# Learned estimates of DFT results (not first-principles results)

| formula | symmetry | functional | dielectric loss factor ε″ at 633 nm wavelength |
|---|---|---|---|
| Mg3Fe2Ni3Sn6N4 | P4/mmm | ML-r2SCAN | 16.9 |
| Al2Bi3Ce4Ge6 | I4/m | ML-r2SCAN+rVV10 | 23.8 |